Source of all values: a machine-learned model estimating the named method's output, not calculations or measurements. Some random noise has been added.

The ML-estimated HSE06 result for the sequential binding energy (energy with which the preformed neutral cluster holds one further neutral interstitial) of a monovacancy with two Bi substituted in its first shell in silicon with a single H interstitial attached is about 2.64 eV.
The ML-estimated r2SCAN data give the minimum segregation energy (interface minus semiconductor interior, at the most favourable site) for Ga occupying one Ge site at an interface site in the LaS/Ge(001) stack (remark: an idealized interface) as about 0.21 eV.
For the work of separation (relaxed separated slabs minus the joined interface, per unit area, with the impurity on its preferred side) of the NiAl(110)/molybdenum disilicide-type WSi2(001) interface with 8.5e14 atoms/cm² of Al (remark: this method has passed no lab check, and failed one on pairs that react), ML-estimated r2SCAN+rVV10 yields 3.3 J/m².
The table lists the ML-estimated r2SCAN dopant segregation energy (best interface site relative to the semiconductor interior, negative if the interface is preferred) for YIr on Si(001) with the Ni_i defect at the interface (remark: an idealized interface) as about -2.13 eV.
Applied to the CuZn(110)/CoSi(110) (FeSi structure) interface with 6.5 atoms of P per square nanometre (remark: this method has passed no lab check, and failed one on pairs that react), ML-estimated r2SCAN+rVV10 gives the relaxed work of separation as 1.5 J/m².
For an overlayer of Pt3Sn(111) on V-ended aluminium diboride-type VB2(0001) with 9.0 atoms/nm² of S at the buried interface (remark: not checked against measurements), the relaxed separation energy per unit area expected from ML-estimated r2SCAN is 0.7 J/m².
For the best-site segregation energy (interface minus semiconductor interior) for an interstitial Cu atom at the interface between HfN and Si(110) (remark: an idealized interface), the ML-estimated r2SCAN value is about -1.6 eV.
Our ML-estimated HSE06 estimate of the interstitial binding energy (relative to the existing neutral cluster and a distant neutral interstitial, positive if bound) for a single Cl interstitial bound to a vacant site bordered by four Be in substitutional positions in Si is 5.7 eV.
Applied to the nearest-neighbour configuration of interstitial F and Li on the Cd sublattice in zinc-blende CdTe, ML-estimated HSE06 gives the binding energy (separated minus paired, all defects neutral) as about 0.7 eV.
For a vacant site bordered by three Sb and one Al in substitutional positions in germanium (remark: all defects neutral), the total cluster binding energy at the ML-estimated HSE06 level of theory is about 5.1 eV.
With ML-estimated HSE06, the pair binding strength (energy by which the neutral pair lies below its separate neutral constituents) for an interstitial C atom adjacent to Au on the Hf sublattice in HfO2 (Pca21) is about 3.34 eV.
[ML-estimated r2SCAN] The segregation energy (negative when the best interface site is more stable than a site inside the semiconductor) for substitutional N at the Si(110) face beneath a layer of LaSn3 (relaxed from COD 5910073) (remark: an idealized interface) is -3.9 eV.
The ML-estimated HSE06 prediction for the neutral-pair binding energy of a single Au interstitial paired with the W_Si substitutional defect at nearest-neighbour distance in SiGe, ordered as zinc blende (the real alloy is random) is 2.9 eV.
